YV2O4 in Cm; ML-HSE06; electronic part of the relative permittivity (εel) 6.28
largely disordered Al3Pt on amorphous Al2O3 with 4.5 O/nm² between them; ML-r2SCAN (remark: a learned potential made the glass); work of separation with slabs frozen at the interface geometry 2.72 J m-2
Ba2CaV2O8 in P-1; ML-r2SCAN; electron effective mass 6.1 mₑ
NpBr3 (neptunium(III) bromide) in P6_3/m; ML-r²SCAN+rVV10 (remark: without LO-TO splitting); highest-frequency Γ mode without LO–TO splitting 165 cm-1